Surrogate-model predictions

F-43m NiMnSb(111) on P-31m SrSb2O6(11-20) by ML-r²SCAN+rVV10 (remark: this method failed a lab check: work of separation) => work of separation 3.1 J/m²
KCl(110)/Sr2GeSe4(100) by ML-r²SCAN+rVV10 => work of separation 0.5 J/m²
Rh2P(110)/Ta5B6(010) by ML-r²SCAN+rVV10 => work of separation 4.2 J/m²
TiAl3(001)/Be(10-10) by ML-r²SCAN+rVV10 => work of separation 3.4 J/m²
V3B2(100)/TaB(001) by ML-r²SCAN+rVV10 => work of separation 5.2 J/m²
Hf(10-11)/Ho(10-11) by ML-r²SCAN+rVV10 => work of separation 2.8 J/m²
Pm-3m SrHg(110) on Fm-3m Rb2Se(111) by ML-r²SCAN+rVV10 (remark: this method failed a lab check: work of separation) => work of separation 0.3 J/m²
Ni5Ge3(100)/CuTe(001) by ML-r²SCAN+rVV10 => work of separation 1.2 J/m²
MoSi2(001)/AgInO2(01-12) by ML-r²SCAN+rVV10 (remark: this method failed a lab check: work of separation) => work of separation 2.2 J/m²
YAg(111)/Mg(10-11) by ML-r²SCAN+rVV10 => work of separation 1.9 J/m²
Hf3Te2(001)/Zn(10-10) by ML-r²SCAN+rVV10 => work of separation 0.5 J/m²
Pm-3m YMg(110) on R-3 MnTiO3(01-12) by ML-r²SCAN+rVV10 (remark: this method failed a lab check: work of separation) => work of separation 2.4 J/m²